Output of a DFT surrogate for real and hypothetical materials

crystal & method & remark & electron barrier from NaTaO3 into Ca0.5Sr0.5GeO3 [eV] \\
\hline
NaTaO3/Ca0.5Sr0.5GeO3 on SrTiO3(001) & an ML model of a dielectric-dependent hybrid with spin–orbit coupling & this method failed a lab check & -1.35 \\